Estimated by a model fitted to DFT

| compound | method | remark | ideal work of separation (W_sep) [J m⁻²] |
|---|---|---|---|
| rhombohedral BaSnF6(01-12)/monoclinic ScTaO4(110) interface | ML-estimated r2SCAN+rVV10 | - | 1.07 |
| cubic RuAl(111)/cubic SrF2(111) interface | ML-estimated r2SCAN+rVV10 | this method failed a lab check: work of separation | 1.07 |
| hexagonal MnBi(10-10)/cubic Rb2PbCl6(110) interface | ML-estimated r2SCAN+rVV10 | this method failed a lab check: work of separation | 1.15 |
| cubic Pt(100)/cubic RbCl(110) interface | ML-estimated r2SCAN+rVV10 | this method failed a lab check: work of separation | 0.6 |
| P43212 Cu2S(102) on P-3m1 MgBr2(0001) | ML-estimated r2SCAN+rVV10 | - | 0.23 |
| rhombohedral Sb(0001)/orthorhombic V6Si5(011) interface | ML-estimated r2SCAN+rVV10 | - | 1.33 |
| Pm-3m FeNi3(110) on R3m BaTiO3(11-20) | ML-estimated r2SCAN+rVV10 | this method failed a lab check: work of separation | 1.55 |
| cubic TiRu(111)/rhombohedral MgPSe3(0001) interface | ML-estimated r2SCAN+rVV10 | this method failed a lab check: work of separation | 2.43 |
| Pm-3m SmRh(100) on Pnma Cr3C2(001) | ML-estimated r2SCAN+rVV10 | - | 4.33 |
| hexagonal Ta2AlC(0001)/rhombohedral KLaTe2(10-14) interface | ML-estimated r2SCAN+rVV10 | this method failed a lab check: work of separation | 1.41 |
| cubic ZrB12(111)/TiO2(101) [P4_2/mnm] interface | ML-estimated r2SCAN+rVV10 | this method failed a lab check: work of separation | 2.49 |
| cubic ScPt(110)/cubic Tl2PtCl6(110) interface | ML-estimated r2SCAN+rVV10 | this method failed a lab check: work of separation | 1.73 |
| tetragonal Hf2Si(001)/cubic BaSnO3(100) interface | ML-estimated r2SCAN+rVV10 | this method failed a lab check: work of separation | 3.62 |
| Pmmn Cu3Al(001) on C2/c BiVO4(11-1) | ML-estimated r2SCAN+rVV10 | this method failed a lab check: work of separation | 1.14 |
| cubic Ge(110)/tetragonal CuGaSe2(101) interface | ML-estimated r2SCAN+rVV10 | - | 1.11 |
| 4H SiC(0001)A on Fm-3m SnF3(111) | ML-estimated r2SCAN+rVV10 | - | 2.58 |